{"formula": "monoclinic ZnSi₄Ni₈Ge₅", "sg": "P2/m, #10", "case": "(001) surface plane", "xc": "ML-r2SCAN", "adsorption energy of C by r2SCAN [eV]": 3.58}